Surrogate-model predictions

When a nitrogen-for-oxygen substitution neighboring a vanadium interstitial in HfO2 in Pca21 is calculated with ML-predicted HSE (remark: shallow levels aren't counted), the ε(2-/3-) − Ev is 5.66 eV.
When interstitial chlorine diffusion in Si in Fd-3m (diamond-cubic, 1- charge state) is calculated with ML-r²SCAN, the migration barrier is 1.29 eV.
When interstitial molybdenum diffusion in AlN in P63mc (wurtzite, 4+ charge state) is calculated with ML-predicted HSE, the migration barrier is 2.18 eV.
We ran ML-predicted HSE on the (F_i + Fe_i) complex in wurtzite GaN and found that its binding energy Eb (positive means attraction) for (F_i–Fe_i)[+] formed from F_i[-] + Fe_i[2+] is 1.59 eV.
When the (Cu_Si + P_Si) complex in quartz (SiO2) in P3221 is calculated with estimated HSE, the binding energy Eb (positive means attraction) for (Cu_Si–P_Si)[2-] formed from Cu_Si[3-] + P_Si[+] is 3.17 eV.
When the (F_As + Be_i) complex in zinc-blende GaAs is calculated with ML-estimated HSE, the binding energy Eb (positive means attraction) for (F_As–Be_i)[0] formed from F_As[0] + Be_i[0] is 2.14 eV.
We ran estimated HSE on Ga on B's site next to Mg on B's site in h-BN in P63/mmc and found that its binding energy Eb (positive means attraction) for EF at midgap is 0.02 eV.
We ran ML-predicted HSE on the (Al_Zr + Hf_i) complex in HfZrO4 in Pc (compositionally ordered alloy) and found that its binding energy Eb (positive means attraction) for (Al_Zr–Hf_i)[3+] formed from Al_Zr[-] + Hf_i[4+] is 1.95 eV.
When the (Fe_Al + Si_Al) complex in alpha-Al2O3 in R-3c is calculated with ML-estimated HSE, the binding energy Eb (positive means attraction) for (Fe_Al–Si_Al)[2-] formed from Fe_Al[-] + Si_Al[-] is 0.58 eV.
When the (F_O + Co_i) complex in ceria (CeO2) is calculated with ML-HSE, the binding energy Eb (positive means attraction) for (F_O–Co_i)[+] formed from F_O[+] + Co_i[0] is 0.2 eV.
We ran ML-estimated HSE on the (Hf_Ga + Sr_Ga) complex in β-Ga2O3 in C2/m and found that its binding energy Eb (positive means attraction) for Fermi level at the host's own trapped hole's level is -0.11 eV.
We ran surrogate HSE on the (C_Si + Na_i) complex in 4H-SiC and found that its binding energy Eb (positive means attraction) for neutral defects is 0.41 eV.
When the (P_O + Sn_In) complex in c-In2O3 is calculated with ML-estimated HSE, the binding energy Eb (positive means attraction) for Fermi level at the host's own trapped hole's level is -1.39 eV.
We ran ML-predicted HSE on the (Hf_Si + V_N) complex in β-Si3N4 and found that its binding energy Eb (positive means attraction) for neutral defects is 1.78 eV.
We ran ML-estimated HSE on Ag on Zr's site next to Zn on Zr's site in monoclinic ZrO2 in P21/c (remark: shallow levels aren't counted) and found that its ε(2-/3-) − Ev is 1.68 eV.
We ran estimated HSE on the (Ba_Ga + Te_P) complex in zinc-blende GaP in F-43m (remark: shallow levels aren't counted) and found that its Ec − ε(+/0) is 1.99 eV.
We ran ML-HSE on the (Al_Mg + Zr_Mg) complex in periclase (MgO) and found that its binding energy Eb (positive means attraction) for neutral defects is 0.38 eV.
We ran estimated HSE on Ag on Zn's site next to As on Zn's site in wurtzite ZnO in P63mc (remark: shallow levels aren't counted) and found that its ε(+/0) − Ev is 1.9 eV.
When the (B_Y + O_i) complex in C-type Y2O3 is calculated with surrogate HSE, the binding energy Eb (positive means attraction) for (B_Y–O_i)[0] formed from B_Y[0] + O_i[0] is 0.61 eV.
When the (Na_Al + Sn_Al) complex in rhombohedral perovskite LaAlO3 is calculated with ML-estimated HSE (remark: shallow levels aren't counted), the ε(2+/+) − Ev is 0.27 eV.
We ran estimated HSE on the (S_C + F_i) complex in cubic diamond (C) and found that its binding energy Eb (positive means attraction) for (S_C–F_i)[-] formed from S_C[0] + F_i[-] is 1.03 eV.
When V_O-mediated Te_O diffusion in GeO2 in P3121 (α-quartz, neutral charge state) is calculated with estimated HSE, the migration barrier is 3.79 eV.
When the (F_As + Li_i) complex in CuAu-I ordered InGaAs2 (compositionally ordered alloy) is calculated with estimated HSE (remark: shallow levels aren't counted), the ε(3+/+) − Ev is 0.09 eV.
When interstitial palladium diffusion in CaF2 in Fm-3m (fluorite-type, 2+ charge state) is calculated with ML-estimated r²SCAN, the migration barrier is 2.18 eV.
When the (Cl_Se + Li_i) complex in 2H-WSe2 in P63/mmc is calculated with surrogate HSE, the binding energy Eb (positive means attraction) for neutral defects is 0.09 eV.
We ran ML-predicted r²SCAN on interstitial phosphorus diffusion in La2O3 in P-3m1 (hexagonal, 1+ charge state) and found that its migration barrier is 1.21 eV.
We ran ML-predicted HSE on Ca on Sn's site next to interstitial Ni in rutile SnO2 in P42/mnm and found that its binding energy Eb (positive means attraction) for (Ca_Sn–Ni_i)[+] formed from Ca_Sn[-] + Ni_i[2+] is 2.53 eV.